A fitted model's guesses for real and hypothetical materials (not calculations)

When La2ZrZn8Ni3Pt2 (P-3m1) is calculated with ML-r2SCAN, the shear elastic modulus is 35.7 GPa.